Estimates for ideal, clean interfaces

{"compound": "tetragonal CoPt(101)/cubic Mg₂Sn(111)", "method": "ML-r²SCAN+rVV10", "remark": "this method failed a lab check: work of separation", "work of separation [J m-2]": 2.21}
{"compound": "monoclinic Te₂O₅(001)/foordite SnNb₂O₆(100)", "method": "ML-r²SCAN+rVV10", "work of separation [J m-2]": 0.51}
{"compound": "hexagonal Na₃P(101̄0)/orthorhombic CsS(010)", "method": "ML-r²SCAN+rVV10", "work of separation [J m-2]": 0.34}
{"compound": "cubic RhSi(100)/tetragonal AuI(001)", "method": "ML-r²SCAN+rVV10", "remark": "this method failed a lab check: work of separation", "work of separation [J m-2]": 0.49}
{"compound": "cubic CdTe(111)B/orthorhombic PbO(100)", "method": "ML-r²SCAN+rVV10", "work of separation [J m-2]": 0.3}
{"compound": "I-42d ZnGeAs2(101) on I4/mmm Sr2ZnN2(110)", "method": "ML-r²SCAN+rVV10", "work of separation [J m-2]": 0.94}
{"compound": "monoclinic NbSe₃(001)/fcc Pt(100)", "method": "ML-r²SCAN+rVV10", "work of separation [J m-2]": 2.08}
{"compound": "tetragonal Hf₂Si(101)/tetragonal FeNi(101)", "method": "ML-r²SCAN+rVV10", "work of separation [J m-2]": 3.64}
{"compound": "orthorhombic Cu₂SnTe₃(101)/rhombohedral Bi₄Se₃(0001)", "method": "ML-r²SCAN+rVV10", "work of separation [J m-2]": 0.46}
{"compound": "cubic SrTl(111)/hexagonal GaN(0001)A", "method": "ML-r²SCAN+rVV10", "remark": "this method failed a lab check: work of separation", "work of separation [J m-2]": 2.46}
{"compound": "Al₃Sc(111)/CuAl2-structured Ni₂B(101) interface", "method": "ML-r²SCAN+rVV10", "remark": "this method has passed no lab check, and failed one on pairs that react", "work of separation [J m-2]": 3.78}
{"compound": "C15 LuIr₂(100)/B2 TiRe(110)", "method": "ML-r²SCAN+rVV10", "work of separation [J m-2]": 4.89}
{"compound": "Fm-3m Rh2P(110) on Pm-3m BaMoO3(100)", "method": "ML-r²SCAN+rVV10", "work of separation [J m-2]": 2}
{"compound": "hcp Lu(0001)/tetragonal HfSiS(001)", "method": "ML-r²SCAN+rVV10", "work of separation [J m-2]": 2.09}
{"compound": "tetragonal BaSrTi₂O₆(100) [perovskite (110)]/cubic Rb₃AuO(110)", "method": "ML-r²SCAN+rVV10", "work of separation [J m-2]": 0.67}
{"compound": "monoclinic BiVO₄(110)/rock-salt KF(100)", "method": "ML-r²SCAN+rVV10", "work of separation [J m-2]": 0.33}
{"compound": "delafossite PtCoO₂(0001)/WC-type ZrTe(101̄1)", "method": "ML-r²SCAN+rVV10", "work of separation [J m-2]": 4.79}
{"compound": "Fd-3m MgSc2S4(110) on R3c BiAlO3(11-20)", "method": "ML-r²SCAN+rVV10", "work of separation [J m-2]": 1.61}
{"compound": "Fm-3m Cs2SnCl6(110) on Fd-3m Ge(110)", "method": "ML-r²SCAN+rVV10", "work of separation [J m-2]": 0.68}
{"compound": "P42/mnm TaO2(101) on Pnnm FeP2(001)", "method": "ML-r²SCAN+rVV10", "remark": "this method failed a lab check: work of separation", "work of separation [J m-2]": 2.76}
{"compound": "cubic MgPd(111)/cubic Mo₃Si(111)", "method": "ML-r²SCAN+rVV10", "work of separation [J m-2]": 3.35}
{"compound": "Fm-3m PrH2(110) on Pnma MoO3(100)", "method": "ML-r²SCAN+rVV10", "remark": "this method failed a lab check: work of separation", "work of separation [J m-2]": 2.32}
{"compound": "Na(110) on Sr-ended SrMoO3(001) (cubic perovskite structure)", "method": "ML-r²SCAN+rVV10", "remark": "this method has passed no lab check, and failed one on pairs that react", "work of separation [J m-2]": 0.55}
{"compound": "tetragonal MoO₂(101)/tetragonal CuAl₂(110)", "method": "ML-r²SCAN+rVV10", "work of separation [J m-2]": 2.52}
{"compound": "Pnma GdGaO3(001) on I4mm BaSrTi2O6(100) [perovskite (110)]", "method": "ML-r²SCAN+rVV10", "work of separation [J m-2]": 3.03}
{"compound": "TiO₂(110) (P4₂/mnm)/orthorhombic YCuS₂(100)", "method": "ML-r²SCAN+rVV10", "work of separation [J m-2]": 1.37}
{"compound": "hexagonal SrAgP(101̄2)/grossite CaAl₄O₇(100)", "method": "ML-r²SCAN+rVV10", "work of separation [J m-2]": 1.06}
{"compound": "L12 VIr₃(110)/cubic Mo₃Ge(100)", "method": "ML-r²SCAN+rVV10", "work of separation [J m-2]": 5.5}
{"compound": "cubic CoSi(100)/rhombohedral Sb(0001)", "method": "ML-r²SCAN+rVV10", "work of separation [J m-2]": 1.19}
{"compound": "CoAl(110)/Si-terminated caesium chloride-structured RuSi(111) interface", "method": "ML-r²SCAN+rVV10", "remark": "this method has passed no lab check, and failed one on pairs that react", "work of separation [J m-2]": 3.5}
{"compound": "rhombohedral RbTbSe₂(0001)/tetragonal Cu₂HgSiTe₄(110)", "method": "ML-r²SCAN+rVV10", "work of separation [J m-2]": 0.33}
{"compound": "cubic LaS(100)/hcp Er(101̄0)", "method": "ML-r²SCAN+rVV10", "work of separation [J m-2]": 1.34}